Surrogate-model predictions

Calculations on a nearest-neighbor pair of an extra, interstitial N atom and a Li_i interstitial in monoclinic HfO2 with ML-predicted HSE06 (remark: shallow levels aren't counted) yield a transition level above valence band (+2/0) of 2.24 eV.

Calculations on the C vacancy next to Sn substituting for C in 4H-SiC with estimated HSE06 yield a binding energy in the neutral charge state of 2.41 eV.

Calculations on the S vacancy with an extra Na atom between lattice sites as its nearest neighbour in 2H-WS2 (P63/mmc) with ML-HSE06 (remark: shallow levels aren't counted) yield a 0/-1 level below the conduction band minimum of 0.02 eV.

Calculations on the 1NN complex of Hf occupying one Ge site with the K_Ge substitutional defect in rutile GeO2 with estimated HSE06 yield a pair binding energy (Hf_Ge(0) + K_Ge(-2) → Hf_Ge–K_Ge(-2)) of 0.31 eV.

Calculations on Al on Sn's site next to interstitial Li in α-SnO (P4/nmm) with ML-HSE06 yield a complex binding energy with E_F at the conduction band's bottom of 0.42 eV.

With ML-HSE06, we obtain for titanium on the lanthanum site paired with a hydrogen atom at an interstitial site in hexagonal La2O3 (P-3m1) a charge-conserving binding energy for Ti_La(0) + H_i(-1) → Ti_La–H_i(-1) of 0.33 eV.

With ML-predicted HSE06, we obtain for a complex of F at a N site and a Ga interstitial in wurtzite GaN a binding energy with pair and constituents neutral of 1.93 eV.

Calculations on a complex of oxygen in place of one aluminum atom and a lithium interstitial in α-Al2O3 with estimated HSE06 (remark: shallow levels aren't counted) yield a transition level above valence band (-2/-3) of 6.45 eV.

Calculations on interstitial F next to interstitial Si in silicon with ML-HSE06 (remark: shallow levels aren't counted) yield a charge transition level (+1/-1) below the conduction band minimum of 0.18 eV.

Calculations on H in interstitial configuration in charge state +1 in SiO2 (P3221) (α-quartz) with surrogate r2SCAN yield a long-range migration barrier of 0.48 eV.

Calculations on the B_Zr-Fe_i complex in Hf0.5Zr0.5O2 in hafnia's polar orthorhombic form, with Hf and Zr in alternate (001) planes with estimated HSE06 (remark: shallow levels aren't counted) yield a transition level above valence band (-3/-4) of 5.52 eV.

With surrogate HSE06, we obtain for a nearest-neighbor pair of substitutional Hf on the Sr sublattice and B on the Ti site in tetragonal SrTiO3 (I4/mcm) (remark: shallow levels aren't counted) a thermodynamic charge transition level (+1/0) from the valence band of 3.33 eV.

Calculations on the Si_Mo-Cr_i pair in 2H-MoS2 (P63/mmc) with ML-predicted HSE06 (remark: shallow levels aren't counted) yield a transition level above valence band (+1/0) of 0.08 eV.

With estimated HSE06, we obtain for the F_O-S_O complex in anatase TiO2 (remark: shallow levels aren't counted) a transition level below conduction band (+8/+7) of 3.29 eV.

With ML-HSE06, we obtain for the 1NN complex of Si occupying one N site with the Cl-on-N substitution in Si2N2O (Cmc21) a pair binding energy (Cl_N(-2) + Si_N(-1) → Cl_N–Si_N(-3)) of -0.45 eV.

Calculations on the Be_In-Mg_Zn complex in InGaZnO4 (P2/m) (an ordered alloy) with surrogate HSE06 (remark: shallow levels aren't counted) yield a transition level below conduction band (+1/0) of 2.63 eV.

Calculations on a Mn interstitial beside N in place of one O atom in rutile SnO2 (P42/mnm) with ML-HSE06 yield a binding energy (positive if they attract) (Fermi level at the valence band's top) of -2.64 eV.

With surrogate HSE06, we obtain for the Ge_Ga-Fe_i pair in β-Ga2O3 (remark: shallow levels aren't counted) a transition level below conduction band (+2/+1) of 0.89 eV.

With ML-predicted r2SCAN, we obtain for Be on interstitial sites, q = 0 in GaAs (F-43m) (zinc-blende) an activation energy for migration of 0.81 eV.

Calculations on Ag substituting for Si paired with S at an O site in zircon-type ZrSiO4 with ML-HSE06 yield a binding energy (attraction positive) for Ag_Si(0) + S_O(0) → Ag_Si–S_O(0) of 3.56 eV.

Calculations on Cu in place of one La atom next to Zr on the La site in rhombohedral LaAlO3 with estimated HSE06 yield an energy gain upon Cu_La(-2) + Zr_La(0) → Cu_La–Zr_La(-2) of 0.27 eV.

Calculations on Cl on O's site next to interstitial Be in B4 ZnO with surrogate HSE06 (remark: shallow levels aren't counted) yield a thermodynamic +3/+1 level above the valence band of 2.32 eV.

Calculations on substitutional Cd on the Zr sublattice diffusing with a Zr vacancy in ZrN (Fm-3m) (rock-salt) with estimated r2SCAN yield a migration barrier of 3.43 eV.

With estimated HSE06, we obtain for C on the Si site next to a Be interstitial in beta-Si3N4 a binding energy (positive if they attract) (C_Si(-4) + Be_i(0) → C_Si–Be_i(-4)) of 3.55 eV.